ML-r2SCAN+U shifted to the HSE06 gap gives SrNi$_2$Ti$_2$O$_7$ (Fmm2, No. 42) a direct absorption coefficient at 589 nm of 0.0 per μm.